Machine-learning estimates, not calculations

crystal  method  remark  work of separation per unit area [J m-2]
cubic PbSe(110) grown on tetragonal CdZnTe$_{2}$(100) [zincblende (110)]  ML-predicted r2SCAN+rVV10  -  0.74
pyrochlore Bi$_{2}$Ir$_{2}$O$_{7}$(100) grown on cubic HfC(100)  ML-predicted r2SCAN+rVV10  -  1.81
Fm-3m VH2(110) on Pm-3m SrTiO3(100)  ML-predicted r2SCAN+rVV10  this method failed a lab check: work of separation  1.91
cubic Ge(110) grown on orthorhombic OsP$_{2}$(010)  ML-predicted r2SCAN+rVV10  -  1.87
F-43m ZnSe(110) on P4/nmm PrOBr(001)  ML-predicted r2SCAN+rVV10  -  0.22
cubic TiC(100) grown on tetragonal Ni$_{2}$B(211)  ML-predicted r2SCAN+rVV10  -  3.14
cubic PbSe(110) grown on tetragonal Ba$_{3}$SiO$_{5}$(112)  ML-predicted r2SCAN+rVV10  -  0.73
cubic AuZn(110) grown on orthorhombic Ni$_{2}$Si(100)  ML-predicted r2SCAN+rVV10  -  3.01
β-Co(110) grown on orthorhombic K$_{2}$PtS$_{2}$(011)  ML-predicted r2SCAN+rVV10  this method failed a lab check: work of separation  1.27
orthorhombic HfSi$_{2}$(010) grown on hexagonal WC(10$\bar{1}$0)  ML-predicted r2SCAN+rVV10  -  4.09
orthorhombic Sr$_{2}$In$_{2}$O$_{5}$(100) grown on cubic ZnTe(110)  ML-predicted r2SCAN+rVV10  -  1.56
tetragonal ScVO$_{4}$(100) grown on C-type Lu$_{2}$Si$_{2}$O$_{7}$(010)  ML-predicted r2SCAN+rVV10  -  1.07
Pm-3n V3Sn(100) on I4/mcm Ta5Si3(211)  ML-predicted r2SCAN+rVV10  -  4.34
tetragonal Rb$_{2}$HgO$_{2}$(110) grown on pyroxene-type BiGaO$_{3}$(001)  ML-predicted r2SCAN+rVV10  -  0.63
cubic ZrB$_{12}$(100) grown on orthorhombic ZrGe$_{2}$(010)  ML-predicted r2SCAN+rVV10  -  3.17
tetragonal HfH$_{2}$(112) grown on tetragonal Nb$_{5}$Si$_{3}$(100)  ML-predicted r2SCAN+rVV10  -  3.06
face-centered cubic Au(111) grown on orthorhombic MoP$_{2}$(010)  ML-predicted r2SCAN+rVV10  -  1.58
Pm-3m FeCo(110) on P63/mmc SrAgP(10-10)  ML-predicted r2SCAN+rVV10  this method failed a lab check: work of separation  1.7
Fm-3m ThP(100) on Fm-3m SrO(100)  ML-predicted r2SCAN+rVV10  this method failed a lab check: work of separation  0.68
orthorhombic SrSn(001) grown on tetragonal Hf$_{3}$Te$_{2}$(001)  ML-predicted r2SCAN+rVV10  -  0.45
I4/mmm Mn2Au(001) on I-43d Cu15Si4(100)  ML-predicted r2SCAN+rVV10  -  2.94
orthorhombic Zr$_{3}$AlN(021) grown on orthorhombic BaAg$_{2}$(011)  ML-predicted r2SCAN+rVV10  -  1.8
Fm-3m Pt(111) on P6/mmm ThNi2(10-11)  ML-predicted r2SCAN+rVV10  -  4.21
trigonal HfTe$_{2}$(0001) grown on rhombohedral PtTe(0001)  ML-predicted r2SCAN+rVV10  -  0.44
Pm-3n V3Sb(100) on P63/mmc Ta3AlC2(0001)  ML-predicted r2SCAN+rVV10  -  4.13
monoclinic Pt$_{6}$Si$_{5}$(001) grown on tetragonal BaAu$_{2}$O$_{4}$(100)  ML-predicted r2SCAN+rVV10  this method failed a lab check: work of separation  4.44
hexagonal Ti$_{2}$AlC(0001) grown on monoclinic BaBiO$_{3}$(001)  ML-predicted r2SCAN+rVV10  this method failed a lab check: work of separation  5.1
orthorhombic Nb$_{3}$B$_{4}$(001) grown on cubic BaF$_{2}$(110)  ML-predicted r2SCAN+rVV10  this method failed a lab check: work of separation  0.81
monoclinic Pt$_{5}$Se$_{4}$(001) grown on orthorhombic CuSe$_{2}$(001)  ML-predicted r2SCAN+rVV10  -  0.71
cubic TmAu(110) grown on monoclinic ZrTe$_{3}$(10$\bar{1}$)  ML-predicted r2SCAN+rVV10  -  1.7
tetragonal Pt$_{2}$Si(100) grown on B1 ThSe(100)  ML-predicted r2SCAN+rVV10  -  2.5
trigonal Ta$_{2}$C(0001) grown on cubic NbC(100)  ML-predicted r2SCAN+rVV10  -  4.28